ordered GaAs0.875Sb0.125 in F-43m, No. 216, gallium vacancy diffusion, ion charge: 3, path: the easiest / ML-HSE06 on a learned potential's paths / migration barrier 2.04 eV
Zn (10-10)/1L Sb2Te3 junction / ML-r²SCAN+rVV10 / unrelaxed work of separation 0.45 J/m²
non-crystalline In2O3-SnO2-La2O3 (34.7 mol% SnO2 and 11.6 mol% La2O3, balance In2O3) / ML-r²SCAN with HSE06's shift (remark: a learned potential made the glass; this method failed a lab check) / predicted Tauc gap 2.47 eV
non-crystalline Si0.89Ti0.11OxNy (N/(N+O) = 0.17) / ML-DFT-HSE06 (remark: a learned potential made the glass) / predicted gap with tail states 3.47 eV
Si3PRh8 in P4/nmm / ML-DFT-r2SCAN / predicted band gap 0.00 eV
Al2Ga2Sn2Au3 in P-3m1, No. 164 / ML-DFT-r2SCAN / shear modulus 18.9 GPa
AgScO2 in P63/mmc, No. 194, (0001) slab / ML-DFT-r2SCAN / ionization potential 4.10 eV
BaMoO4 in P21/c / ML-DFT-HSE06 / predicted band gap 5.88 eV